Estimates, from a fitted model

Columns: ML-estimated Debye θ [K]; ML-estimated highest optical phonon frequency [cm^-1]; ML-estimated melting point [K]
Ni2As2Pd [P-3m1] = 277, 271, 1191
LaSr0.45Ba0.55NiO4 = 367, 652, 1788
SbPbS2 [P6_3/mmc] = 184, 281, 945
K0.9Se0.1 = 105, 144, 466
Ta3Mo7 = 385, 272, 2783
PrSb2Pd2 = 208, 201, 1561
Ba(CN)2 = 191, 2195, 740
Mn2.61Fe0.05Rh5B2 = 358, 484, 1661
SnAg2BaSe2S2 [P3_221] = 173, 332, 1117
HfCP2 = 393, 806, 1758
HfAgSn = 253, 183, 1582
PSe1.7Te0.3 = 149, 508, 644
AgBi [P4/mmm] = 123, 114, 646
CaFeH4O2F5 = 415, 2101, 737
Co0.8Cu0.2 [Im-3m] = 427, 280, 1527
Ba2Te3P2O2 = 181, 872, 1102
SrAl0.25GeIr0.75 = 231, 332, 1581
Cl2Zn5Sn = 220, 251, 699
Pr2Ta2Pt5 = 201, 215, 1949
CdSrGe [P6_3mc] = 248, 183, 1231
As12BaY4 = 278, 260, 1526
MoYN2 = 589, 646, 2291
Ni3LaN3 = 418, 687, 1630
CdSc2Te4 = 182, 231, 1419